compound & functional & remark & formation energy [eV/atom] \\
\hline
a-Se0.72As0.23Ga0.05 & ML-r2SCAN+D3 & a learned potential made the glass & -0.05 \\
a-S0.46Ga0.38Ge0.1Si0.06 & ML-r2SCAN+D3 & a learned potential made the glass & -0.51 \\
amorphous As83Sc17 oxide & ML-r2SCAN meta-GGA & a learned potential made the glass & -2.09 \\
a-Se0.59Si0.41 & ML-r2SCAN+D3 & a learned potential made the glass & -0.33 \\
a-Te0.39S0.31Ge0.16As0.14 & ML-r2SCAN+D3 & a learned potential made the glass & -0.05 \\
a-Ga0.46Ge0.43Sb0.11 & ML-r2SCAN+D3 & a learned potential made the glass & -0.24 \\
a-Te0.34Ge0.24Se0.19Sb0.12Si0.11 & ML-r2SCAN+D3 & a learned potential made the glass & -0.03 \\
amorphous As73Al18Sc9 oxide & ML-r2SCAN meta-GGA & a learned potential made the glass & -2.22 \\
amorphous Al55Si45 oxynitride with 32% N & ML-r2SCAN meta-GGA & a learned potential made the glass & -2.35 \\
a-Al0.51La0.43Si0.06Ox & ML-r2SCAN meta-GGA & a learned potential made the glass & -3.39 \\
amorphous yttrium aluminum oxynitride (Y0.89Al0.11O1.054N0.297) & ML-r2SCAN meta-GGA & a learned potential made the glass & -2.96 \\
a-Al0.52Si0.26Mg0.22Ox & ML-r2SCAN meta-GGA & a learned potential made the glass & -3.02 \\